two-layer AuSbSe3 slab by ML-r2SCAN+rVV10 (remark: this method failed a lab check) => work of adhesion (Wad) 0.343 J/m^2
SnZnN2 (I-42d, tetragonal), C(N) defect by ML-HSE06 (remark: further charges may be stable) => charge-state transition level (-/0) referenced to the VBM 0.92 eV